Q: What does ML-r2SCAN meta-GGA give for Ac2MgSnO6 [R3]?
A: The static permittivity is 22.6.

Task: estimate the ML-r²SCAN+rVV10 with HSE06 band edges result for P-3m1 PtSe2(0001) on Fm-3m LiH(100), fit 2 (remark: this method failed a lab check).
Answer: electron barrier 3.36 eV

Q: What does ML-HSE06 hybrid DFT give for a phosphorus-on-silicon antisite defect (P(Si)) in P2 Si1 Zn1 [I-42d, no. 122] (remark: further charges may be stable)?
A: The transition level above valence band (0/-1) is 1.99 eV.

Q: What does ML-r²SCAN+rVV10 with HSE06 band edges give for a rhombohedral LaCuO2(01-12)/rhombohedral Al2O3(0001) heterostructure?
A: The valence offset (film less substrate) is 1.77 eV.